These calculated values have been blurred a little, so none is exact

* diamond, Al on the C sublattice and a single Mg atom replacing C side by side: approximate HSE06 association energy for Al_C(0) + Mg_C(+1) → Al_C–Mg_C(+1) 3.93 eV
* hexagonal La2O3, single F atom replacing O next to Hf at a site normally held by La: approximate HSE06 binding energy (positive if they attract) (F_O(+1) + Hf_La(+1) → F_O–Hf_La(+2)) -0.26 eV
* alpha-Al2O3, Ca_Al substitution next to a H interstitial: approximate HSE06 Fermi-level-dependent binding energy at the valence band's top 0.24 eV
* beta-Ga2O3, complex of a single Cl atom replacing O and a single H interstitial at nearest-neighbour separation: approximate HSE06 pair binding energy for a Fermi level at mid-gap -0.48 eV
* α-quartz SiO2, magnesium at a silicon site next to a N_O substitution: approximate HSE06 (remark: Mg_Si–N_O can rearrange into a lower defect) pair binding energy (Mg_Si(-2) + N_O(0) → Mg_Si–N_O(-2)) -0.51 eV
* bulk 2H-WS2, nearest-neighbour configuration of the O-on-S substitution and Ta occupying one W site: approximate HSE06 binding energy with the Fermi level at the valence band's top 0.25 eV
* cubic Y2O3 (space group Ia-3), Ge_Y-N_O complex: approximate HSE06 charge-conserving binding energy for Ge_Y(+1) + N_O(+3) → Ge_Y–N_O(+4) 0.86 eV
* bixbyite In2O3, Ga at an In site paired with an O atom at an interstitial site: approximate HSE06 complex binding energy for total charge 0 0.73 eV
* 4H-SiC (space group P63mc), Cl at a C site next to Mg substituting for Si: approximate HSE06 binding energy (positive if they attract) (Cl_C(+1) + Mg_Si(-2) → Cl_C–Mg_Si(-1)) 2.47 eV
* o-HfO2 (space group Pca21), Zr occupying one Hf site and a single Al atom replacing Hf side by side: approximate HSE06 neutral complex dissociation energy -0.02 eV
* beta-Si3N4 (space group P63/m), nearest-neighbor pair of substitutional Hf on the Si sublattice and C at a N site: approximate HSE06 binding energy associated with C_N(0) + Hf_Si(0) → C_N–Hf_Si(0) -0.56 eV
* anatase TiO2 (space group I41/amd), complex of a vacant oxygen site and a H_i interstitial: approximate HSE06 (remark: the atom fills the vacancy) energy released by the reaction v_O(+2) + H_i(+1) + 2 e⁻ → v_O–H_i(+1) 0.64 eV
* BN (space group F-43m), H_i-H_i complex: approximate HSE06 Fermi-level-dependent binding energy at the conduction band's bottom 0.05 eV
* fluorite CaF2, interstitial F and one Y atom in place of a host Ca atom side by side: approximate HSE06 binding energy (positive if they attract) (Y_Ca(+1) + F_i(-1) → Y_Ca–F_i(0)) 0.34 eV
* wurtzite AlN (space group P63mc), Ge on Al's site next to Ti on Al's site: approximate HSE06 energy released by the reaction Ge_Al(-1) + Ti_Al(0) → Ge_Al–Ti_Al(-1) 0.77 eV
* wurtzite BeO, single F atom replacing O and B occupying one Be site on neighbouring sites: approximate HSE06 (remark: B_Be–F_O can rearrange into a lower defect) association energy for B_Be(-1) + F_O(+1) → B_Be–F_O(0) 1.72 eV